Estimates, from a fitted model

For each compound: ML-estimated Poisson's ratio; ML-estimated thermal conductivity k [W/(m K)]; ML-estimated highest phonon frequency [meV]; ML-estimated modulus of compression [GPa]; ML-estimated volume per atom [Å³]
cubic Al₀.₇₇₆F₀.₀₂₄Co₆.₃₂W₀.₈₈ [Pm3̄m, No. 221]: 0.29, 21.7, 38, 208, 11.58
C3ZnSi2: 0.19, 22.0, 110, 188, 10.68
Sr(HO)2: 0.24, 8.1, 490, 31.8, 11.96
Zr6CdH5N8: 0.27, 3.86, 180, 142, 10.81
WRuTi: 0.29, 39.6, 38, 249, 15.03
Cl₀.₂S₀.₈: 0.29, 1.76, 65, 9.0, 26.4
SrH₂I₂O₅: 0.31, 1.09, 220, 36.0, 15.22
Sn₃Sr: 0.29, 12.7, 18, 40.4, 28.2